Surrogate-model predictions

| Formula | Case | Method | Remark | (2+/+) CTL below the CBM [eV] |
|---|---|---|---|---|
| c-Si | Cu–Cl defect pair (Cu_i–Cl_i) | estimated HSE | shallow levels aren't counted | 0.67 |